formula  symmetry  method  me* in the ab plane [m_e]
SnIBr  R-3m  ML-r2SCAN+rVV10  0.248
barium calcium sulfide BaCa3S4  P63/mmc  ML-r2SCAN+rVV10  0.56